Surrogate-model predictions

monoclinic HfO2 [P21/c], first-neighbour pair formed by substitutional Fe on the Hf site and one Lu atom in place of a host Hf atom
functional: ML-estimated HSE06
remark: shallow levels aren't counted
transition level above valence band (+2/+1): 0.07 eV